According to ML-DFT-r2SCAN, tetragonal YW₂Sc₂ (I4/mmm) has an optical dielectric constant (real part, 633 nm) of 4.0.